All results below come from a machine-learned surrogate that estimates what the named method would give; none is a calculation or measurement. Some random noise has been added.

The ML-estimated DFT (r2SCAN) number for the interface segregation energy (referenced to the dopant inside the semiconductor, negative if the best interface site attracts it) of an interstitial titanium atom where Cr3Si (A15) meets SiGe(110) (remark: an idealized interface) is about -2.9 eV.
For the binding energy (positive if they attract) (between neutral defects) for an interstitial iron atom neighboring platinum incorporated on the silicon sublattice (Fe_{i}–Pt_{Si}) in zircon (ZrSiO4), the ML-estimated hybrid DFT (HSE06) value is 5.3 eV.
For the interface segregation energy (referenced to the dopant inside the semiconductor, negative if the best interface site attracts it) for one indium atom in place of a host Si atom at the boundary between Si(001) and a film of W (remark: an idealized interface), the ML-estimated DFT (r2SCAN) value is about -1.6 eV.
When Cu on Si's site next to Y on Ge's site in zinc-blende SiGe (F-43m, an ordered alloy) is treated with ML-estimated hybrid DFT (HSE06), the association energy for neutral pair from neutral constituents (positive means attraction) is 2.2 eV.
Turning to the Ag(111)/HfO2(101) (tetragonal zirconia type) junction incorporating chlorine at an areal density of 8.9 nm^-2 (remark: this method failed a lab check: a work of adhesion's change between two substrates), the ML-estimated r2SCAN+rVV10 relaxed work of separation (impurity left on the energetically preferred surface) amounts to 0.5 J m⁻².
This section concerns the N_O–Au_Zn center in ZnO, whose binding energy (positive if they attract) (between neutral defects) in ML-estimated hybrid DFT (HSE06) is 1.2 eV.
In the case of a sulfur–sulfur defect pair (S_i–S_i) in zinc-blende SiGe (long-range-ordered alloy), the binding energy for neutral defects (positive means attraction) from ML-estimated hybrid DFT (HSE06) is about 0.80 eV.
For Cᵢ–Cr(Ge) in Ge (germanium), the binding energy (positive if they attract) (between neutral defects) expected from ML-estimated hybrid DFT (HSE06) is 2.6 eV.
Modelling interstitial Al next to interstitial Li in diamond cubic Si (Fd-3m) with ML-estimated hybrid DFT (HSE06), one finds that the pairing energy (neutral pair from neutral constituents, energy cost of separating the pair) is 0.44 eV.
Question: For the niobium-tungsten pair (Nb_Sr–Wᵢ) in antiferrodistortive SrTiO₃, what is the binding energy Eb for neutral pair from neutral constituents (> 0 is attractive) in ML-estimated hybrid DFT (HSE06)? Answer: 3.8 eV.
Q: What is the ML-estimated hybrid DFT (HSE06) binding energy (neutral pair from neutral constituents, energy cost of separating the pair) for the Pd interstitial complexed with As replacing Zr in monoclinic ZrO$_2$ (P2$_1$/c, #14)? A: about 1.97 eV.
Note on Ir(111) in contact with spinel-type ZnGa2O4(001) across an interface containing fluorine at a coverage of 0.43 ML (remark: not checked against measurements): work of separation with ML-estimated DFT (r2SCAN) is 0.8 J m⁻².
The ML-estimated r2SCAN+rVV10 result for the separation energy per unit area (after relaxation, impurity kept on the side that minimizes the energy) of Rh(001) bonded to orthorhombic perovskite-type LaScO3(100) with 6.6e14 atoms/cm² of boron in between (remark: this method failed a lab check: a work of adhesion's change between two substrates) is about 1.6 J m⁻².
Evaluating the sequential binding energy (energy with which the preformed neutral cluster holds one further neutral interstitial) for germanium (Ge) containing oxygen at an interstitial site attached to a vacant site bordered by three Be in substitutional positions with ML-estimated hybrid DFT (HSE06) gives 3.3 eV.
This section concerns the Pt(111)/B-terminated aluminium diboride-type TiB2(0001) stack with fluorine at 1/4 monolayer coverage between the layers (remark: not checked against measurements), whose relaxed interfacial work of separation in ML-estimated DFT (r2SCAN) is 1.2 J m⁻².
The table lists the ML-estimated r2SCAN+rVV10 separation energy per unit area (after relaxation, impurity kept on the side that minimizes the energy) for TiN(001) on TaN-terminated ε-Fe2N-type Ta2N(11-21) with chlorine impurities at 2.0e14 cm⁻² between them (remark: this method has passed no lab check, and failed one on pairs that react) as about 1.2 J m⁻².
The ML-estimated r2SCAN+rVV10 relaxed work of separation (impurity left on the energetically preferred surface) for the Cu(111)-on-rutile-type MgF2(110) interface carrying aluminum at an areal density of 6.7 nm^-2 (remark: this method failed a lab check: a work of adhesion's change between two substrates) is about 0.8 J m⁻².
